Estimates, from a fitted model

ML-estimated bulk modulus [gigapascals]:
ordered NdSi1.5Ge0.5, 80
SrMo(PO4)2, 68
Sm3Cu3Sb4, 79
Bi2Y4O9, 90
KCrSi2O6, 100
Mo3Pt2O, 320
P6/mmm Al0.89N0.6B1.4, 180
Al2O5Te, 80
Zr3AlC, 130
W2NiTa2S10, 58
GaNi3N, 190
CoClO, 38
Zr0.7Ta0.3C0.98, 250
Pd2InBa2, 46
Ag2Cr2Mn4Ti2O15, 150
Cu0.8Zr0.2, 140
Sm1.94Bi0.06Sn2O7, 200
Sc1.55Zr0.1F2.45, 75
P63mc YbBaC4N7, 63
RbB0.8C7.2, 72
TlMnO4, 90
Ti2Er2Se7, 60
CoV2C, 230
P21/c Pd(SO3)2, 18